Predictions of a model fitted to DFT for real and hypothetical materials:

ML-r²SCAN with HSE06 band edges predicts that a V_S center in Mo3Sb2S5 in I-43m, No. 217 (remark: further charges may be stable) has a transition level ε(0/−1) measured from the VBM of 0.9 eV.

ML-r²SCAN with HSE06 band edges gives Fe on Si's site in Y2Si2O7 in P21/c (remark: further charges may be stable) a transition level ε(0/−1) measured from the VBM of 2.2 eV.

ML-r²SCAN with HSE06 band edges predicts that a V_S center in MgGa2S4 in Pnma, No. 62 (remark: further charges may be stable) has a transition level ε(0/−1) measured from the VBM of 3.0 eV.

ML-hybrid DFT (HSE06) predicts that a V_S center in P4SIn6 in Pnnm, No. 58 (remark: further charges may be stable) has a transition level ε(0/−1) measured from the VBM of 0.8 eV.

ML-r²SCAN with HSE06 band edges predicts that aluminum replacing bismuth in orthorhombic Bi2Te3 in No. 56 (remark: further charges may be stable) has a transition level ε(0/−1) measured from the VBM of 1.0 eV.

ML-hybrid DFT (HSE06) predicts that a Ti_Er center in ErMoO4F in P21/c, No. 14 (remark: further charges may be stable; 4f levels left out) has a transition level ε(0/−1) measured from the VBM of 5.0 eV.

ML-DD-RSH-CAM gives a H_i center in PbTi3O7 in P21/m, No. 11 (remark: further charges may be stable) a transition level ε(0/−1) measured from the VBM of 3.8 eV.

ML-hybrid DFT (HSE06) predicts that a Mo_W center in MgZn2WO6 in R3, No. 146 (remark: further charges may be stable) has a transition level ε(0/−1) measured from the VBM of 3.3 eV.

ML-r²SCAN with HSE06 band edges gives a V_Te center in chalcopyrite AgGaTe2 (remark: further charges may be stable) a transition level ε(0/−1) measured from the VBM of 0.6 eV.

ML-r²SCAN with HSE06 band edges gives a Li_Mg center in MgSn2O5 in Cmcm, No. 63 (remark: further charges may be stable) a transition level ε(0/−1) measured from the VBM of 1.6 eV.

ML-r²SCAN+rVV10 with HSE06 band edges predicts that Bi on O's site in NiO2 in P-3m1 (remark: further charges may be stable) has a transition level ε(0/−1) measured from the VBM of 1.8 eV.

ML-r²SCAN+rVV10 with HSE06 band edges predicts that As on Se's site in Ba3P2Se8 in P21/c (remark: further charges may be stable) has a transition level ε(0/−1) measured from the VBM of 1.0 eV.